Surrogate-model predictions

| compound | symmetry | system | theory | remark | result |
|---|---|---|---|---|---|
| HfZrO4 | - | Si_int [-2], ordered ferroelectric | ML-HSE06 | - | migration barrier 1.03 eV |
| GaN | - | Ga-site Fe with an adjacent Ga vacancy, q = +2, wurtzite | ML-estimated r2SCAN | - | migration barrier 2.83 eV |
| wurtzite AlN | P63mc | first-neighbour pair formed by interstitial Be and a vacancy on the Al sublattice | ML-HSE06 | shallow levels aren't counted | 0/-1 thermodynamic level (from VBM) 2.35 eV |
| zinc-blende ZnSe | F-43m | one Te atom in place of a host Se atom directly beside an interstitial Ni atom | estimated HSE06 | - | binding energy for all-neutral constituents 0.21 eV |